Surrogate-model predictions

4H-SiC (space group P63mc), Ru_Si-Te_Si complex / ML-HSE06 / binding energy at E_F = mid-gap: 0.46 eV
ferroelectric orthorhombic HfO2, Ag on Hf's site next to Sr on Hf's site / ML-predicted HSE06 / binding energy (positive if they attract) (Ag_Hf(-1) + Sr_Hf(-1) → Ag_Hf–Sr_Hf(-2)): 0.87 eV
wurtzite GaN, Na substituting Ga and migrating via a Ga vacancy [-5] / surrogate HSE06 / migration barrier: 2.29 eV
alpha-quartz SiO2 (space group P3221), nearest-neighbour pair of an interstitial N atom and one Ge atom in place of a host Si atom / ML-predicted HSE06 (remark: shallow levels aren't counted) / +2/+1 ionization level above the VBM: 0.74 eV
Ga2O3 (space group C2/m), Mo_int, q = +1, β-phase / surrogate HSE06 / diffusion barrier: 0.77 eV
θ-Al2O3 (space group C2/m), Ti-on-Al substitution adjacent to substitutional Sc on the Al site / ML-estimated HSE06 / binding energy of the neutral pair: 0.09 eV
monoclinic ZrO2 (space group P21/c), complex of Al on the Zr sublattice and an extra N atom between lattice sites at nearest-neighbour separation / ML-predicted HSE06 / binding energy in the neutral charge state: 2.89 eV
cubic SiGe (space group F-43m), interstitial vanadium diffusion, ordered zinc-blende, charge state +1 / ML-r2SCAN / migration barrier: 1.13 eV
molybdenite (MoS2) (space group P63/mmc), Ca_Mo-Mg_Mo pair / ML-HSE06 / fixed-charge binding energy for Ca_Mo(-1) + Mg_Mo(-1) → Ca_Mo–Mg_Mo(-2): 0.93 eV
cassiterite (SnO2), nearest-neighbour pair of F occupying one O site and B on the Sn sublattice / ML-predicted HSE06 / pair binding energy (B_Sn(0) + F_O(+1) → B_Sn–F_O(+1)): 0.8 eV
silicon, complex of P on the Si sublattice and Pd substituting for Si at nearest-neighbour separation / ML-estimated HSE06 / binding energy at E_F = mid-gap: 0.56 eV
bixbyite In2O3 (space group Ia-3), H interstitial as a nearest neighbour of an extra Cl atom between lattice sites / ML-HSE06 / binding energy of the pair in charge state +2: -0.1 eV
C (space group Fd-3m), nearest-neighbour configuration of an interstitial F atom and a vacancy left by a missing C atom / ML-HSE06 (remark: shallow levels aren't counted) / ε(+1/0) above the valence band maximum: 0.82 eV
hexagonal La2O3, nearest-neighbour pair of an extra Ni atom between lattice sites and As at a site normally held by La / ML-estimated HSE06 (remark: shallow levels aren't counted) / ε(0/-2) − E_V: 3.61 eV
rutile GeO2, single O vacancy and the Cr interstitial side by side / ML-predicted HSE06 / energy lowering upon pairing, v_O(0) + Cr_i(0) → v_O–Cr_i(0): 1.67 eV
HfZrO4 (space group Pc), Ga on Hf's site next to La on Hf's site, an ordered alloy / surrogate HSE06 / binding energy for all-neutral constituents: 1.11 eV
β-Si3N4 (space group P63/m), Ti on the Si site next to Zr substituting for Si / estimated HSE06 (remark: shallow levels aren't counted) / thermodynamic charge transition level (-1/-2) from the valence band: 4.7 eV
zinc-blende BN, complex of Ga replacing a N atom and a Li_i interstitial / ML-predicted HSE06 (remark: shallow levels aren't counted) / ε(0/-1) − E_V: 3.41 eV